Estimates for ideal, clean interfaces

Within ML-estimated r2SCAN+rVV10, the Pm3̄m MgPd(111)/Pm3̄m AuZn(111) interface is found to have a work of separation of 3.35 J/m².
the Pm3̄m ScAl₃(100)/P6₃/mmc Sr(101̄1) interface was studied in ML-estimated r2SCAN+rVV10, where its work of separation equals 1.63 J/m².
Within ML-estimated r2SCAN+rVV10, the Pnma Pt₂Ge₃(100)/P4/nmm LaOF(101) interface (remark: this method failed a lab check: work of separation) is found to have a work of separation of 0.79 J/m².
the P6₃/mmc Re(101̄0)/C2/c LaNbO₄(110) interface was studied in ML-estimated r2SCAN+rVV10 (remark: this method failed a lab check: work of separation), where its work of separation equals 1.27 J/m².
Within ML-estimated r2SCAN+rVV10, the Pnma ZrPtGe(001)/Pnma Pt₂Ge₃(001) interface is found to have a work of separation of 2.48 J/m².
P4/nmm PrOI(001) on P21/m Bi2In4S9(100) was studied in ML-estimated r2SCAN+rVV10, where its work of separation equals 0.22 J/m².
P63mc KSnAs(10-10) on Cmcm Sr3Sn2O7(100) was studied in ML-estimated r2SCAN+rVV10, where its work of separation equals 0.72 J/m².
Within ML-estimated r2SCAN+rVV10, the Fm3̄m Rb₂O(110)/R3̄m SrZrN₂(101̄4) interface is found to have a work of separation of 0.67 J/m².